Learned estimates of DFT results for known or invented materials

formula & space group & case & functional & remark & result \\
\hline
double-layer Ni$_2$SbS$_2$ & - & - & ML-r²SCAN+rVV10 & this method failed a lab check & work of separation W$_{sep}$ 0.500 J/m² \\
CuGaO2 & R-3m & interstitial H & ML-HSE & further charges may be stable & transition level ε(1+/0) measured from the VBM 0.68 eV \\
a-Sn$_{16.4}$Al$_{9.8}$Ge$_{8.7}$O$_{65}$ & - & - & ML-r²SCAN+rVV10 & a learned potential made the glass & mass density 5.31 g/cm^3 \\
PbSnO3/Sr0.5Pb0.5Sn0.5Ti0.5O3 on Sr0.5Ca0.5Zr0.5Ti0.5O3(001) & - & - & an ML model of a dielectric-dependent hybrid + spin-orbit coupling & this method failed a lab check & barrier height for holes going from the first layer to the second layer -0.18 eV \\
LaOsGa$_3$ & I4mm & - & ML-PBEsol + spin-orbit coupling & - & intrinsic resistivity at 300 K 45.9 μΩ-cm \\
TiNiGa & P$\bar{6}$2m & - & ML-r²SCAN & - & intrinsic resistivity at 300 K 78 μΩ-cm \\
Co$_2$FeAl(110) on top of Mg$_2$SiO$_4$(010) & - & - & ML-r²SCAN+rVV10 & this method failed a lab check & W$_{sep}$ 1.24 J/m² \\
amorphous Al$_{0.9}$Hf$_{0.1}$O$_{1.55}$/Ge interface & - & - & ML-r²SCAN with hybrid band edges & a learned potential made the glass; this method failed a lab check & conduction-band offset ΔE$_c$ (insulator relative to the semiconductor) 2.87 eV \\
Mg$_2$AlPaO$_6$ & P2$_1$/c & - & ML-r²SCAN & - & ΔE$_f$ -3.30 eV per atom \\
Hf14V3Se11 & Pnma & - & ML-HSE & - & estimated band gap 0.00 eV \\
SrSn(PO$_4$)$_2$ & C2/c & N-on-O substitution (NO) & ML-r²SCAN with HSE06 band edges & further charges may be stable & transition level ε(1+/0) measured from the VBM 0.60 eV \\
Na$_3$LaBi$_2$Se$_6$ & C2/m & - & ML-r²SCAN+rVV10 & - & shear modulus of elasticity 24.2 GPa \\